Estimates from a network trained on simulations for materials that may not exist (not first-principles results).

We ran ML-r²SCAN on a learned potential's paths on Si migration by the interstitial mechanism in Ti4GaSi7 (I212121) (path: the easiest) and found that its migration energy barrier is 0.4 eV. We ran ML-r²SCAN+rVV10, quasi-harmonic to first order on triclinic Sc2Sn4O11 (P-1) and found that its mean linear thermal expansion coefficient at 300 K from r2SCAN is 4 ppm/°C. When the interface between chromium(110) and M′-fergusonite-structured yttrium tantalate (−111) is calculated with ML-r²SCAN+rVV10 with HSE06 band edges, the n-SBH is 1.4 eV. When Lu2Cu2Ag (P4/mbm) is calculated with ML-r²SCAN, the modulus of rigidity (G) is 28 GPa.